Rough figures, taken from calculations and perturbed at random

[approximate HSE06] zinc-blende AlAs, Be_Al substitution beside Be substituting for Al: fixed-charge binding energy (q = -1) = 0.15 eV
[approximate HSE06] diamond cubic Si in Fd-3m, B on Si's site next to S on Si's site: binding energy at E_F = the conduction band's bottom = 0.37 eV
[approximate HSE06] diamond-cubic Ge, In substituting for Ge next to a vacancy on the Ge site: binding energy (positive if they attract) (In_Ge(-1) + v_Ge(0) + h⁺ → In_Ge–v_Ge(0)) = 2.22 eV
[approximate r2SCAN] Al2O3, -3 state of Y_Al bound to a nearest-neighbour Al vacancy, corundum: migration enthalpy (in all three dimensions) = 2.33 eV
[approximate HSE06] Hf0.5Zr0.5O2 in hafnia's polar orthorhombic form, with Hf and Zr in alternate (001) planes, N on O's site next to Y on Hf's site (remark: N_O–Y_Hf(+1) is lower with its parts further apart): position of the +1/0 level above the VBM = 2.02 eV
[approximate HSE06] monoclinic ZrO2 in P21/c, O interstitial beside Ti replacing a Zr atom: binding energy of the pair in charge state +2 = 1.02 eV
[approximate HSE06] monoclinic HfO2, complex of a Sc_Hf substitution and Sr at a Hf site: complex binding energy with E_F at mid-gap = -0.29 eV
[approximate HSE06] β-Ga2O3, substitutional Be on the Ga site as a nearest neighbour of an empty Ga lattice site (remark: Be_Ga–v_Ga can rearrange into a lower defect; v_Ga can rearrange into a lower defect): stabilization energy of the pair in Be_Ga(-1) + v_Ga(-1) → Be_Ga–v_Ga(-2) = -0.04 eV
[approximate HSE06] bulk 2H-MoS2, F substituting for S directly beside substitutional F on the S site: E_C − ε(0/-1) = 0.36 eV
[approximate HSE06] B1 MgO, V_Mg vacancy beside Ga on the Mg site: thermodynamic +1/0 level above the valence band = -0.36 eV
[approximate HSE06] zinc-blende GaAs, 1NN complex of As occupying one Ga site with B occupying one Ga site: binding energy (positive if they attract) (Fermi level at the valence band's top) = -0.13 eV
[approximate HSE06] Sc2O3 in Ia-3, interstitially diffusing Cl [+1], bixbyite: migration energy (in all three dimensions) = 2.15 eV
[approximate HSE06] HfSiO4 in I41/amd, Si_Hf substitutional defect next to Si occupying one Hf site (remark: Si_Hf–Si_Hf(+4) may not be converged): location of ε(+4/+3) above the valence band edge = 0.35 eV
[approximate HSE06] zinc-blende GaSb, Te on Sb's site next to a vacancy of Ga: neutral-state association energy = 0.66 eV
[approximate r2SCAN] zinc-blende InP, interstitial Pt atoms in the +1 charge state, unpaired electrons: 1: migration barrier (in all three dimensions) = 0.54 eV
[approximate HSE06] h-BN in P63/mmc, first-neighbour pair formed by C on the N sublattice and a vacancy on the B sublattice (remark: C_N–v_B can rearrange into a lower defect): energy of the -1/-2 transition above the valence band top = 3.91 eV